Ti4NbV7O24 [Cmm2] by ML-r²SCAN => visible light transmission (VLT) through a 10 nm film 71.1 %